{"formula": "Sr5TeP2", "sg": "#140", "xc": "ML-r2SCAN+rVV10", "bulk elastic modulus [GPa]": 37.2}
{"formula": "(010) Bi2Te3 surface", "sg": "#60", "xc": "ML-DFT-r2SCAN", "VBM depth below vacuum [eV]": 5.21}
{"formula": "junction between Al0.0625Ga0.9375As0.8125Sb0.1875 and In0.5Al0.375Ga0.125As (substrate: GaAs(110))", "xc": "ML-HSE06 + SOC", "remark": "this method failed a lab check", "band offset VBM(Al0.0625Ga0.9375As0.8125Sb0.1875) − VBM(In0.5Al0.375Ga0.125As) [eV]": 0.26}
{"formula": "face-centered tetragonal In", "case": "Fe at infinite dilution", "xc": "ML-DFT-r2SCAN", "ΔH_sol (elemental solute reference) [eV]": 1.42}